1. Co4As3P [P-43m], (110) surface: ML-r²SCAN surface energy 0.99 J/m2
2. As2Te3 (100) on top of Cu2HgSiTe4 (110), lattice match 3: ML-r2SCAN+rVV10 (remark: this method failed a lab check) work of separation 0.28 J/m²
3. film of ZrGa2 on 6H-SiC (0001): ML-r²SCAN interface energy 1.91 J/m²
4. a-Ga22Se18S60: an ML model of a learned potential density 3.03 g/cm³
5. Y3BO6 [Cmc21, #36]: ML-r2SCAN+rVV10, averaged at 300 K mean hole mass 1.98 mₑ
6. CuV3O8 [P-1, #2], vanadium–copper anti-site defect pair, charge: 0: ML-r²SCAN energy to exchange two nearby atoms 1.24 eV
7. NbMoTe4 [Pm, #6]: ML-r2SCAN+rVV10 predicted band gap 0.00 eV
8. Sr7Sn4As6O29 [P63/mcm, #193]: ML-r²SCAN electronic permittivity by r2SCAN 3.18
9. film of CaSi on c-BN (001): ML-r²SCAN interface energy 3.31 J/m²
10. Na2BaSi2O6 [P21]: ML-r²SCAN (remark: without LO-TO splitting) highest zone-center phonon 1057 cm-1
11. Ag2Fe3AsSe4 [R-3m, #166]: ML-r2SCAN+rVV10, quasi-harmonic to first order mean linear thermal expansion at 300 K by r2SCAN 14.2 10⁻⁶/K
12. KNaGeSN6 [I-4m2, #119]: ML-HSE06 predicted band gap 3.71 eV